ML-r²SCAN+rVV10 gives SrCaGe(001) [Pnma] on top of Ba4Sb2O(001) [I4/mmm] a minimum interfacial distance of 3.2 angstrom.

ML-r2SCAN meta-GGA predicts that Pa2CoAs4Rh in P4/nmm, No. 129 has a S-wave velocity VS of 2.5 km s⁻¹.

ML-r²SCAN+rVV10 and r²SCAN gives MgIn2SnAs4 in I-42m, No. 121 a total infrared intensity of 1773 km/mol.

ML-r²SCAN+rVV10 predicts that LaGaTe3 in Pnma, No. 62 has a Poisson's coefficient ν of 0.29.

ML-r²SCAN+rVV10 predicts that SrN in C2/m, No. 12 has a mean atomic volume of 21 Å3/atom.

ML-r2SCAN meta-GGA predicts that Zr2Ta4Ti18Fe11Sn22 in Cm, No. 8 has a crystallographic density Dx of 7.8 g cm⁻³.

ML-r2SCAN meta-GGA predicts that Lu4NiGa12 in Im-3m, No. 229 has a formation energy per atom including spin-orbit coupling of -0.6 eV atom⁻¹.

ML-r²SCAN with HSE06 band edges predicts that an aluminum substitutional on silicon in ordered ZnSiAs0.5P1.5 in C2, No. 5 (in the growth limit that most favours this defect) (remark: further charges may be stable) has an energy of formation for net charge -1 with the electron chemical potential at the VBM of 1.0 eV.